Surrogate-model predictions

Calculations on a tetragonal Sn(100)/pyrite CuS₂(110) junction with ML-predicted r2SCAN+rVV10 yield a work of interfacial separation of 0.9 J m⁻². Calculations on a face-centered cubic Au(110)/cubic ZnAl₂O₄(110) junction with ML-predicted r2SCAN+rVV10 (remark: this method failed a lab check: work of separation) yield a work of interfacial separation of 0.9 J m⁻². With ML-predicted r2SCAN+rVV10, we obtain for Fm-3m Au(100) on Fdd2 Ba3P4(010) (remark: this method failed a lab check: work of separation) a work of interfacial separation of 1.3 J m⁻². Calculations on an orthorhombic NiSi(001)/chalcopyrite CuBS₂(101) junction with ML-predicted r2SCAN+rVV10 (remark: this method failed a lab check: work of separation) yield a work of interfacial separation of 1.8 J m⁻². Calculations on a tetragonal TaRu(101)/zircon TbVO₄(100) junction with ML-predicted r2SCAN+rVV10 (remark: this method failed a lab check: work of separation) yield a work of interfacial separation of 2 J m⁻². Calculations on a fluorite-type PtIn₂(111)/D019 Ti₃Al(10-10) junction with ML-predicted r2SCAN+rVV10 yield a work of interfacial separation of 2.6 J m⁻². With ML-predicted r2SCAN+rVV10, we obtain for Fm-3m SnTe(110) on Pna21 BeSiN2(010) a work of interfacial separation of 0.7 J m⁻². With ML-predicted r2SCAN+rVV10, we obtain for a rhombohedral Ba₃Nb₂O₈(01-12)/orthorhombic Mg₂SiO₄(100) junction a work of interfacial separation of 1.1 J m⁻². With ML-predicted r2SCAN+rVV10, we obtain for a cubic Fe(110)/hexagonal TaSi₂(10-11) junction a work of interfacial separation of 4.2 J m⁻². Calculations on a 3C-Ag(110)/tetragonal AgLaOS(102) junction with ML-predicted r2SCAN+rVV10 (remark: this method failed a lab check: work of separation) yield a work of interfacial separation of 1.2 J m⁻². Calculations on the Nb(110)/MnP-structured IrSi(011) interface with ML-predicted r2SCAN+rVV10 (remark: this method has passed no lab check, and failed one on pairs that react) yield a work of separation (WoS) of 4.2 J m⁻². Calculations on a trigonal Te(10-10)/cubic KCl(110) junction with ML-predicted r2SCAN+rVV10 yield a work of interfacial separation of 0.3 J m⁻². With ML-predicted r2SCAN+rVV10, we obtain for a L12 TmIn₃(110)/rhombohedral KLaO₂(0001) junction (remark: this method failed a lab check: work of separation) a work of interfacial separation of 0.4 J m⁻². Calculations on an ε-Ni₃N(0001)/hexagonal Ta₅N₆(0001) junction with ML-predicted r2SCAN+rVV10 yield a work of interfacial separation of 3.4 J m⁻². With ML-predicted r2SCAN+rVV10, we obtain for a cubic LaPt₂(110)/C11b TaNi₂(001) junction a work of interfacial separation of 3.7 J m⁻². With ML-predicted r2SCAN+rVV10, we obtain for F-43m CdS(100) on Pnma Sb2Se3(101) a work of interfacial separation of 0.3 J m⁻².